Estimated by a model fitted to DFT

ML-predicted HSE06 hybrid DFT gives Cr migration by the interstitial mechanism in CaF2 (space group Fm-3m) (fluorite-type, charge +1) a migration barrier of 1.87 eV.

surrogate HSE06 hybrid DFT predicts that Se(N)-F(N) in wurtzite gallium nitride (remark: shallow levels aren't counted) has a (3+/+) transition level above the valence band of 1.95 eV.

ML-estimated r2SCAN meta-GGA predicts that interstitial Cr (Crᵢ) diffusion in 4H-silicon carbide (2+ charge state) has a migration barrier of 2.98 eV.

ML-estimated HSE06 hybrid DFT predicts that Ga(Si)-C(Si) in β-silicon nitride has a pair binding energy for Fermi energy at mid-gap (> 0 is attractive) of 0.22 eV.

surrogate HSE06 hybrid DFT predicts that Cuᵢ-V(As) in zinc-blende boron arsenide has a pair binding energy for (V(As)-Cuᵢ) (q = -1) from V(As) (q = -1) + Cuᵢ (q = 0) (> 0 is attractive) of 2.84 eV.

ML-predicted HSE06 hybrid DFT predicts that I(O)-C(O) in anatase titanium dioxide has a pair binding energy for (C(O)-I(O)) (q = -1) from C(O) (q = -2) + I(O) (q = +1) (> 0 is attractive) of 0.39 eV.

ML-predicted HSE06 hybrid DFT predicts that In on Ga's site next to O on Sb's site in zinc-blende GaSb (space group F-43m) has a pair binding energy for neutral defects (> 0 is attractive) of 0.46 eV.

estimated r2SCAN meta-GGA gives vacancy-assisted diffusion of substitutional Sn on N sites in rock-salt zirconium nitride a migration barrier of 4.38 eV.

ML-HSE06 hybrid DFT gives Sn on Y's site next to interstitial Cu in cubic Y2O3 (space group Ia-3) a pair binding energy for Fermi energy at the conduction band edge (> 0 is attractive) of 0.34 eV.

ML-estimated HSE06 hybrid DFT predicts that Ga migration by the interstitial mechanism in Y3Al5O12 (space group Ia-3d) (garnet, charge +3) has a migration barrier of 0.94 eV.

estimated HSE06 hybrid DFT gives I migration by the vacancy mechanism in InGaAs2 (space group P-4m2) (ordered zinc-blende, on As's site, paired with a vacancy of As, charge +1) a migration barrier of 2.72 eV.

surrogate HSE06 hybrid DFT predicts that S(O)-Ag(Si) in quartz (silica) (space group P3₂21, no. 154) (remark: shallow levels aren't counted) has a (+/−) transition level above the valence band of 2.41 eV.